# Machine-learning estimates for real and hypothetical materials (not calculations)

* Be2Si2AsP3 (C2), In on Si's site: ML-r2SCAN with HSE06 band edges (remark: further charges may be stable) (0/−1) CTL above the VBM 0.07 eV
* Rh with Hf in solid solution (450 K): ML-r2SCAN meta-GGA Gibbs free energy of grain boundary segregation -0.37 eV
* Ba4AuAlO8 (Cmmm, #65), neutral gold vacancy, Au-rich: ML-r2SCAN meta-GGA formation energy E_f 4.92 eV
* CaBeSi (Cm): ML-r2SCAN meta-GGA estimated E_g 0.00 eV
* Mg7GeN6 (Ibam), (112) surface: ML-r2SCAN meta-GGA ionisation energy 3.64 eV
* PbPuBr6 (C2/m), interstitial H: ML-HSE06 hybrid DFT (remark: further charges may be stable) (0/−1) CTL above the VBM 1.65 eV
* glassy germanium-phosphorus-tellurium-sulfur (22 at.% Ge, 36 at.% P, 29 at.% Te and 13 at.% S): ML-r2SCAN+rVV10 (remark: a learned potential made the glass) Young's modulus E 26.9 GPa
* glassy Si22Li9.4B7.9O60.6: ML-r2SCAN+rVV10 (remark: a learned potential made the glass) volumetric mass density 2.22 g/cm^3
* glassy Ta16.2La11Hf5.2O67.5: ML-r2SCAN+rVV10 (remark: a learned potential made the glass) energy of formation ΔE_f -3.43 eV/atom
* cubic LaRu2(111)/rhombohedral KNdTe2(10-11), coincidence cell 4: ML-r2SCAN+rVV10 with HSE06 band edges (remark: this method failed a lab check; 4f levels left out) electron Schottky barrier 0.19 eV
* largely disordered AuNb/a-SiO2 stack: ML-r2SCAN meta-GGA (remark: a learned potential made the glass) work of adhesion W_ad for rigid separation 1.15 J/m²
* Ga2O2(SeO3) (P-1, #2): ML-r2SCAN, quasi-harmonic to first order mean linear thermal expansion coefficient at room temperature from r2SCAN 9.8 10⁻⁶/K
* Fe3W/a-Al2O3 stack, with 7 interfacial O atoms per nm²: ML-r2SCAN meta-GGA (remark: a learned potential made the glass; this method failed a lab check) effective work function 5.21 eV
* TaB deposited on Ga2AsP(001): ML-r2SCAN meta-GGA specific interface energy γ_i 1.86 J/m²
* HoNi10Si2 (P4/nmm): ML-r2SCAN meta-GGA ΔH_f -0.40 eV/atom
* Ca2CuAuP2(100) surface (P2/m, #10): ML-r2SCAN meta-GGA surface formation energy 0.90 J/m²
* HfGe deposited on GaN(0001): ML-r2SCAN with HSE06 band edges (remark: this method failed a lab check) electron Schottky barrier 0.66 eV
* KTaO3/K0.5Ag0.5Nb0.25Sb0.75O3 on BaTi0.5Ge0.5O3(001): an ML model of a dielectric-dependent hybrid + SOC (remark: this method failed a lab check) conduction-band edge of the second layer above that of the first layer -0.81 eV
* Pt with Sr in solid solution (750 K): ML-r2SCAN meta-GGA Gibbs free energy of grain boundary segregation -1.47 eV
* SrZn2As2 (P-3m1, #164): ML-r2SCAN meta-GGA effective mass (holes) 0.34 m₀
* Mg3Cu4Al4 (P-1, #2): ML-r2SCAN meta-GGA ΔH_f -0.15 eV/atom
* Ba2CaMn2MoF18 (Pm, #6): ML-r2SCAN meta-GGA effective mass (holes) 19.1 m₀
* AlPSb (62.5% Sb)/GaAs heterostructure, pseudomorphic on GaAs(001): ML-HSE06 + SOC (remark: this method failed a lab check) valence-band edge of the first layer above that of the second layer 0.30 eV
* rhombohedral KErS2(10-14) on top of rhombohedral YOF(0001): ML-r2SCAN+rVV10 (remark: this method failed a lab check) interfacial work of separation 0.56 J/m²